Surrogate-model predictions

{"formula": "tetragonal Ba2SnO4(001)/palmierite-type Ba3V2O8(0001) interface", "xc": "surrogate r2SCAN+rVV10", "ideal work of separation (W_sep) [J/m2]": 0.53}
{"formula": "tetragonal Pt2Si(112)/tetragonal SrHBr(001) interface", "xc": "surrogate r2SCAN+rVV10", "remark": "this method failed a lab check: work of separation", "ideal work of separation (W_sep) [J/m2]": 0.38}